Output of a DFT surrogate for real and hypothetical materials.

Calculations on a Cu(111)/Ga2O3(0001) (corundum structure) stack with ML-r2SCAN+rVV10 with HSE06 band edges yield a Schottky barrier Φ_n of 1.96 eV.
Calculations on a Pb8PtO8(001) slab (No. 115) (from the bulk band edges) with ML-HSE06 yield a VBM depth below vacuum of 4.36 eV.
With ML-r2SCAN with HSE06 band edges, we obtain for a substitutional Zr impurity at the Y site (Zr_{Y}) in Y3CuO5 (No. 11) (growth conditions giving the lowest defect formation energy) (remark: further charges may be stable) a formation energy ΔE_f with the Fermi level at the center of the bandgap of 1.33 eV.
With ML-r2SCAN+rVV10, we obtain for TmLuCl6 (No. 5) an electron band mass of 2.00 m_e.
With ML-r2SCAN+rVV10, we obtain for the AlP(110)/Bi2GeTe4(0001) interface, coincidence cell 2 (remark: this method failed a lab check) a work of separation of 0.29 J m-2.
Calculations on GaAs/Si1−xGex (x = 0.5625), coherently strained to (001)-oriented Si0.5Ge0.5 with ML-HSE06 + spin-orbit coupling (remark: this method failed a lab check) yield an E_c(Si0.4375Ge0.5625) - E_c(GaAs) of -0.12 eV.
Calculations on the Ag vacancy (V_{Ag}) in AgInF5 (No. 71) with ML-DD-RSH-CAM (remark: further charges may be stable) yield a (+/0) defect level above the top of the valence band of 2.06 eV.
Calculations on a-As25Hf75 with ML-r2SCAN+rVV10 (remark: a learned potential made the glass) yield an elastic modulus (E) of 119 GPa.
With ML-r2SCAN+rVV10, we obtain for Rb6Ag2Te3Se (No. 62) a hole eff. mass of 4.4 m_e.
With ML-HSE06 + spin-orbit coupling, we obtain for AlxGa1−xSb (x = 0.0625)/CdSe, coherently strained to (110)-oriented InP (remark: this method failed a lab check) an E_v(Al0.0625Ga0.9375Sb) - E_v(CdSe) of 1.58 eV.
With ML-HSE06 + spin-orbit coupling, we obtain for In0.5625Al0.4375As0.8125Sb0.1875/AlAs1−xSbx (x = 0.5625), coherently strained to (001)-oriented GaAs (remark: this method failed a lab check) an E_c(AlAs0.4375Sb0.5625) - E_c(In0.5625Al0.4375As0.8125Sb0.1875) of 0.07 eV.
Calculations on WRe3C2 (No. 164) with ML-r²SCAN yield an electrical resistivity at 300 K of 18.6 μΩ·cm.
With ML-r2SCAN+rVV10 on a learned potential's paths, we obtain for S vacancy diffusion in CeGdS3 (No. 62) (ion charge: -2, path: the easiest) a migration energy barrier of 0.70 eV.
With ML-r2SCAN+rVV10, we obtain for amorphous Hf57Pt43 oxide (remark: a learned potential made the glass) a gravimetric density of 8.90 g/cm^3.
Calculations on a Ce(111)/Li2O(110) (antifluorite type) stack with ML-r2SCAN+rVV10 with HSE06 band edges yield a Schottky barrier Φ_n of 2.36 eV.
With ML-r²SCAN, we obtain for AgAuGaAlTe4 (No. 82) (temperature: 300) an average lattice thermal conductivity κ_L at 300 K without isotope scattering (Boltzmann transport equation, r2SCAN) of 0.49 W/(m K).
With ML-r²SCAN, we obtain for Fe4Pd3Zr (No. 123) an estimated E_g of 0.00 eV.
With ML-r2SCAN+rVV10, we obtain for the Si(100)/WS2(0001) interface (remark: this method failed a lab check) a work of separation of 0.47 J m-2.
Calculations on a Fe2O3(10-11) slab (No. 167) (from the bulk band edges) with ML-r2SCAN+U yield a VBM depth below vacuum of 7.01 eV.
With ML-r²SCAN, we obtain for a SmGa(21-31) slab (No. 174) a work function φ of 3.40 eV.
With ML-r²SCAN, we obtain for the (0001) surface of Ho2Al4Fe2Ge5 (R3m) a work function φ of 4.40 eV.
Calculations on SrCaYGaO3S (No. 129) with ML-HSE06+D3 yield an E_form of -2.67 eV/atom.
With ML-r2SCAN with HSE06 band edges, we obtain for a NbCrN/GaN(000-1) stack (remark: this method failed a lab check) a Schottky barrier Φ_n of 0.89 eV.
With ML-r2SCAN+U+rVV10, we obtain for K2V2FeCl8 (P6/mmm) an estimated E_g of 2.26 eV.